ML-DFT (r2SCAN) gives Pd₅ZnB (P4/mmm, no. 123) a mean sound speed of 2.5 km/s.